Machine-learning estimates for known or invented materials.

When Cr2Co3Zn intermetallic (space group P4/mmm) is calculated with ML-r²SCAN, the absorption of a small sphere in water (400 to 700 nm) is 8.4 μm²/μm³.
When Li6S2Se (space group I4/mmm) is calculated with ML-r²SCAN, the electron mass (in the ab plane) is 0.5 m_e.
We ran ML-r²SCAN+rVV10 on As2BaSe4 (space group C2/m) and found that its Poisson ratio is 0.33.
We ran ML-r²SCAN+rVV10 on GaHgPSe2Sr (space group P-1) and found that its vibrational free energy (100 K) is 19 meV/atom.